Surrogate-model predictions

We ran ML-r²SCAN+rVV10 on a film of Pnma LaGaO3(110) on Fm-3m Li2O(111) and found that its work of separation is 0.86 J/m².

When the Ta-ended Ta2N(10−11)/Bi(0001) interface is calculated with ML-r²SCAN+rVV10 (remark: this method has passed no lab check, and failed one on pairs that react), the work of separation is 2.57 J/m².

When Ccce AuSn4(001) on Pnnm RuSb2(110) is calculated with ML-r²SCAN+rVV10 (remark: this method failed a lab check: work of separation), the work of separation is 1.2 J/m².

We ran ML-r²SCAN+rVV10 on a film of P63/mmc InGaO3(0001) on F-43m BeS(111)B and found that its work of separation is 1.47 J/m².

We ran ML-r²SCAN+rVV10 on a film of Cc Ga2Se3(010) on Pnma MoO3(100) and found that its work of separation is 0.29 J/m².

We ran ML-r²SCAN+rVV10 on Cd(0001) on LaGaO3(100) (orthorhombic perovskite structure) (remark: this method failed a lab check: a work of adhesion's change between two substrates) and found that its work of separation is 0.66 J/m².

We ran ML-r²SCAN+rVV10 on a film of P63/mmc Os(10-11) on Fm-3m Ni(100) and found that its work of separation is 5.22 J/m².

When a film of I-42m Cu2ZnSiTe4(110) on Fd-3m Ge(110) is calculated with ML-r²SCAN+rVV10, the work of separation is 1.08 J/m².

We ran ML-r²SCAN+rVV10 on a film of Im-3m Mo(110) on F-43m CdTe(110) (remark: this method failed a lab check: work of separation) and found that its work of separation is 1.82 J/m².

When a film of Im-3m W(100) on I4/mcm Co2B(211) is calculated with ML-r²SCAN+rVV10, the work of separation is 5.66 J/m².

We ran ML-r²SCAN+rVV10 on a film of Pmc21 InGaN2(110) [wurtzite (10-10)] on P-3m1 SrMg2As2(10-11) and found that its work of separation is 1.29 J/m².

We ran ML-r²SCAN+rVV10 on a film of Pm-3m ScAl3(111) on Pmmn Cu3Ge(100) and found that its work of separation is 2.56 J/m².

When Pt(001) on Ti-ended CaTiO3(010) (orthorhombic perovskite structure) is calculated with ML-r²SCAN+rVV10 (remark: this method failed a lab check: a work of adhesion's change between two substrates), the work of separation is 1.38 J/m².

When a film of Fm-3m BaO(100) on Fm-3m CaF2(110) is calculated with ML-r²SCAN+rVV10, the work of separation is 0.53 J/m².

We ran ML-r²SCAN+rVV10 on a film of I-42d AgInSe2(101) on I4/mcm KInTe2(211) and found that its work of separation is 0.47 J/m².

We ran ML-r²SCAN+rVV10 on a film of P63/mcm Ti5Si3(0001) on P-6m2 ZrTe(10-10) and found that its work of separation is 1.62 J/m².

We ran ML-r²SCAN+rVV10 on P-31m Ta2N(10-10) on Pnna GeAsSe(001) (remark: this method failed a lab check: work of separation) and found that its work of separation is 2.41 J/m².

When a film of P42/mnm IrO2(100) on Fm-3m LaSb(100) is calculated with ML-r²SCAN+rVV10, the work of separation is 2.49 J/m².

When a film of Pnma TcP3(100) on 4H SiC(0001)B is calculated with ML-r²SCAN+rVV10, the work of separation is 3.63 J/m².

We ran ML-r²SCAN+rVV10 on a film of P-31m CaSb2O6(10-12) on Immm Rb2PtS2(001) and found that its work of separation is 0.75 J/m².

We ran ML-r²SCAN+rVV10 on a film of Cmcm YGe3(010) on I4/mmm Ca4As2O(001) (remark: this method failed a lab check: work of separation) and found that its work of separation is 0.94 J/m².

When Fm-3m GdSb(100) on I4/mmm Na2HgO2(001) is calculated with ML-r²SCAN+rVV10 (remark: this method failed a lab check: work of separation), the work of separation is 0.88 J/m².

When Fd-3m PrPt2(100) on R-3c LaCuO3(01-12) is calculated with ML-r²SCAN+rVV10, the work of separation is 5.64 J/m².

We ran ML-r²SCAN+rVV10 on P-6m2 ZrTe(10-10) on Ibam Ba2ZnSb2(011) (remark: this method failed a lab check: work of separation) and found that its work of separation is 0.64 J/m².